Approximate values from a learned model for known or invented materials (not simulated directly):

- (11-20)-oriented rhombohedral Y3MgIr8 surface (space group #160): ML-r2SCAN meta-GGA DFT-r2SCAN adsorption energy of atomic hydrogen -0.97 eV
- Ti3SiC2 contact to Si(110), with segregated S: ML-r²SCAN with HSE06 band edges (remark: this method failed a lab check) φ_Bn 0.32 eV
- amorphous Sn/W-doped In2O3 (12 cation % Sn and 11 cation % W): ML-r²SCAN+rVV10 (remark: a learned potential made the glass) density (d) 6.93 g/cm3
- hexagonal Ba2Rh3Ga (space group #194): ML-r2SCAN meta-GGA intraband plasma frequency 3.03 eV
- monoclinic calcium pyrovanadate (Ca2V2O7) (space group #12), Ce substitutional on Ca: ML-HSE06 hybrid DFT (remark: further charges may be stable) (+/0) CTL above the VBM 4.21 eV
- orthorhombic silver antimony selenide (AgSbSe2) (space group #62), (001) facet, from the bulk band edges: ML-HSE06 hybrid DFT VBM depth below vacuum 5.65 eV
- MgMoF6 (space group R-3): ML-r²SCAN+U compression modulus 21.2 GPa
- Pm-3m K3AuO(110) on Pnnm InS(010): ML-r²SCAN+rVV10 (remark: this method failed a lab check) work of separation W_sep 0.49 J/m2
- (20-1)-oriented triclinic Si2O(PO4)2 surface (space group #1), from the bulk band edges: ML-r²SCAN+rVV10 VBM depth below vacuum 10.42 eV
- amorphous Zn91Si9 oxide: ML-r²SCAN+rVV10 (remark: a learned potential made the glass) density (d) 5.17 g/cm3
- monoclinic Mo2SiO7 (space group #3): ML-r²SCAN+rVV10 compression modulus 143 GPa
- YPt2(110)/MgO(100) stack: ML-r²SCAN+rVV10 with HSE06 band edges (remark: this method failed a lab check) φ_Bn 2.84 eV